ML-r2SCAN predicts that Sr₂Zn₄Ga₃Sn in P3̄m1, #164 has a bare plasma frequency ω_pl of 4.9 eV. ML-r2SCAN predicts that Sc₅Ir₂Ga in I4/mcm, #140 has a bare plasma frequency ω_pl of 2.2 eV.